According to ML-r²SCAN+rVV10, Cs3Pb2Br9 in P-6m2 has a formation energy of -1.3 eV/atom.
At the ML-r²SCAN+rVV10 with HSE06 band edges level, the tetragonal ZnP2 (001)/corundum-type Cr2O3 (10-11) heterointerface, coincidence cell 2 shows an Ev(ZnP2) - Ev(Cr2O3) of 1.6 eV.
According to an ML model of the study of adsorption in HSE06 (starting from r²SCAN's structures), Sc3PuN4(01-18) surface in R-3m has a ΔE_O* (HSE06) of -0.2 eV.
According to ML-r²SCAN+rVV10, Al(111) on Sc2Si2O7(110) (thortveitite structure) (remark: this method failed a lab check) has a work of interfacial separation per unit area of 0.7 J m⁻².